Estimated by a model fitted to DFT

crystal; functional; remark; W_sep [J m⁻²]
Nb(100) [Im-3m]/Pt2Ge3(201) [Pnma] interface; estimated r2SCAN+rVV10; -; 4.2
PtGe2(110) [Pnnm]/Ni2Si(101) [Pnma] interface; estimated r2SCAN+rVV10; -; 2.6
SrZn2P2(0001) [P-3m1]/CaS(100) [Fm-3m] interface; estimated r2SCAN+rVV10; -; 0.6
Fd-3m NdPt2(111) on R-3c Al2O3(0001); estimated r2SCAN+rVV10; this method failed a lab check: work of separation; 2.4
NiSi(210)/Rh(111) interface; estimated r2SCAN+rVV10; this method has passed no lab check, and failed one on pairs that react; 4.2
Pt2Te3(0001) [R-3m]/Zr5Ge3(0001) [P6_3/mcm] interface; estimated r2SCAN+rVV10; -; 1.9
Gd2BiO2(001) [I4/mmm]/SrO2(001) [I4/mmm] interface; estimated r2SCAN+rVV10; this method failed a lab check: work of separation; 4.4
SnTe(100) [Fm-3m]/Te2SO7(010) [Pmn2_1] interface; estimated r2SCAN+rVV10; -; 0.2